# Predictions of a model fitted to DFT for possibly hypothetical materials (not first-principles results)

With ML-r2SCAN+rVV10 with HSE06 band edges, we obtain for monolayer MoSSe (S side down) on Ti(0001) (remark: this method failed a lab check) a Schottky barrier Φ<sub>n</sub> of 0.80 eV.
Calculations on 1L-SnSe<sub>2</sub> on a Ta<sub>2</sub>Se electrode with ML-r2SCAN+rVV10 with HSE06 band edges (remark: this method failed a lab check) yield a Schottky barrier Φ<sub>n</sub> of 0.13 eV.
Calculations on 1L-WSe<sub>2</sub> on an In(101) electrode with ML-r2SCAN+rVV10 with HSE06 band edges (remark: this method failed a lab check) yield a Schottky barrier Φ<sub>n</sub> of 0.52 eV.
Calculations on 1L-WSe<sub>2</sub> on a NiSi<sub>2</sub>(111) electrode with ML-r2SCAN+rVV10 with HSE06 band edges (remark: this method failed a lab check) yield a Schottky barrier Φ<sub>n</sub> of 0.94 eV.